Output of a DFT surrogate for possibly hypothetical materials (not first-principles results)

We ran ML-r²SCAN on Al4InZr (space group P6/mmm, no. 191) and found that its heat of formation is -0.22 eV/atom.